# A fitted model's guesses for possibly hypothetical materials (not simulated directly)

Y$_{3}$Sc$_{2}$Te (Immm, no. 71)
functional: ML-r2SCAN+rVV10
optical reflectivity R at 550 nm: 46.9 %